Properties predicted by machine learning for materials that may not exist.

ML-DFT (r2SCAN) run on Pd2HfSiO6 (space group Cm), (021) surface finished: offset of occupied surface levels above the VB edge = 0.318 eV
ML-r2SCAN+rVV10 run on Nd₇Se₆Br₉(311) surface (space group P2/c) finished: offset of occupied surface levels above the VB edge = 0.174 eV
ML-r2SCAN+rVV10 run on SrMnSbF(101) surface (space group P4/nmm) finished: offset of occupied surface levels above the VB edge = 0.315 eV
ML-DFT (r2SCAN) run on Ba₂Ni(PO₄)₂(201̄) surface (space group C2/m) finished: offset of occupied surface levels above the VB edge = 0.280 eV
ML-DFT (r2SCAN) run on zinc orthovanadate(110) surface (space group C2/c) finished: offset of occupied surface levels above the VB edge = 0.221 eV
ML-DFT (r2SCAN) run on nickel gallate(110) surface (space group Fd3̄m) finished: offset of occupied surface levels above the VB edge = 0.81 eV
ML-DFT (r2SCAN) run on BaLaEuTiF₁₂(001) surface (space group C2) finished: offset of occupied surface levels above the VB edge = 0.202 eV
ML-DFT (r2SCAN) run on Ca3Al2P4 (space group C2/c), (001) surface finished: offset of occupied surface levels above the VB edge = 0.207 eV